Estimates for ideal, clean interfaces

{"compound": "Ti2Se(100) [Pnnm]/platinum(111) [Fm-3m] interface", "method": "surrogate r²SCAN+rVV10", "work of separation [J/m²]": 4.6}
{"compound": "tin(100) on top of TiO2-terminated cubic perovskite-structured barium titanate (001)", "method": "surrogate r²SCAN+rVV10", "remark": "this method failed a lab check: a work of adhesion's change between two substrates", "work of separation [J/m²]": 0.7}
{"compound": "cadmium sulfide (110) [F-43m]/rubidium telluride (110) [Fm-3m] interface", "method": "surrogate r²SCAN+rVV10", "work of separation [J/m²]": 0.6}
{"compound": "potassium magnesium fluoride (100) [Pm-3m]/zinc aluminum selenide (100) [I-4] interface", "method": "surrogate r²SCAN+rVV10", "work of separation [J/m²]": 0.2}
{"compound": "RbHoS2(0001) [R-3m]/KDyS2(0001) [R-3m] interface", "method": "surrogate r²SCAN+rVV10", "work of separation [J/m²]": 1.3}
{"compound": "P6222 TaGe2(10-10) on P212121 Ag2GeO3(001)", "method": "surrogate r²SCAN+rVV10", "remark": "this method failed a lab check: work of separation", "work of separation [J/m²]": 2.5}
{"compound": "I41/amd WB(001) on F-43m CdTe(100)", "method": "surrogate r²SCAN+rVV10", "remark": "this method failed a lab check: work of separation", "work of separation [J/m²]": 1.3}
{"compound": "Pt2Ge(10-10) [P-62m]/tungsten disilicide (101) [I4/mmm] interface", "method": "surrogate r²SCAN+rVV10", "work of separation [J/m²]": 3.4}